Machine-learning estimates, not calculations

formula	symmetry	system	functional	remark	result
cubic BAs	No. 216	pair made of a B-site vacancy and vanadium in an interstitial position	ML-HSE06	-	binding energy (positive if they attract) (v_B(-2) + vanadium_i(+1) → v_B–vanadium_i(-1)) 2.78 eV
InGaZnO4	P2/m	Mg_Ga substitutional defect immediately neighbouring Na on the In sublattice, an ordered alloy	ML-predicted HSE06	-	stabilization energy of the pair in Mg_Ga(-1) + Na_In(-1) → Mg_Ga–Na_In(-2) -0.16 eV
zinc-blende GaP	F-43m	complex of Sr substituting for Ga and Li on the Ga sublattice at nearest-neighbour separation	estimated HSE06	-	binding energy of the complex formed via Li_Ga(-1) + Sr_Ga(-1) → Li_Ga–Sr_Ga(-2) 0.2 eV
InGaAs2	-	diffusing Ti interstitials in the +1 charge state, ordered zinc-blende	estimated r2SCAN	-	migration barrier 0.94 eV
SiGe, ordered as zinc blende (the real alloy is random)	-	nearest-neighbor pair of interstitial C and the Ge vacancy	ML-HSE06	shallow levels aren't counted	0/-1 ionization level above the VBM 0.56 eV
h-BN	P63/mmc	K atom occupying a B site beside F at a N site	ML-HSE06	-	neutral binding energy 6.86 eV
monoclinic ZrO2	P21/c	In_Zr-F_i complex	ML-estimated HSE06	-	binding energy for all-neutral constituents 1.46 eV
monoclinic HfO2	-	Ag on Hf's site next to Y on Hf's site	ML-estimated HSE06	-	binding energy (positive if they attract) (Ag_Hf(+1) + Y_Hf(-1) → Ag_Hf–Y_Hf(0)) 0.81 eV
rock-salt MgO	-	nearest-neighbour pair of Be on the Mg sublattice and an interstitial Be atom	ML-predicted HSE06	-	pair binding energy for a Fermi level at the conduction band's bottom 1.66 eV
Ru	P63/mmc	H on the Ru site paired with a Ru vacancy, hcp	ML-estimated r2SCAN	-	rate-limiting migration barrier 1.04 eV
4H-SiC	-	nearest-neighbor pair of a S atom occupying a Si site and a K atom occupying a C site	surrogate HSE06	-	association energy for K_C(-3) + S_Si(+1) → K_C–S_Si(-2) 3.36 eV
bulk 2H-WSe2	-	Cl occupying one Se site with substitutional La on the W site as its nearest neighbour	ML-predicted HSE06	-	binding energy (attraction positive) for Cl_Se(+1) + La_W(-1) → Cl_Se–La_W(0) 1.16 eV
wurtzite ZnO	-	Cu substituting for Zn adjacent to a single C interstitial	surrogate HSE06	shallow levels aren't counted	+2/+1 thermodynamic level (from VBM) 0.96 eV
hexagonal La2O3	-	substitutional As on the O sublattice diffusing with a O vacancy with charge +3	ML-r2SCAN	-	rate-limiting migration barrier 1.67 eV
hafnon, HfSiO4	-	nearest-neighbor pair of a Cu atom at an interstitial site and Ge substituting for Si	ML-estimated HSE06	shallow levels aren't counted	+2/+1 thermodynamic level (from VBM) 2.24 eV
cubic Y2O3	Ia-3	magnesium substituting for yttrium next to a vacant yttrium site	estimated HSE06	shallow levels aren't counted	charge transition level (-1/-2) below the conduction band minimum 3.67 eV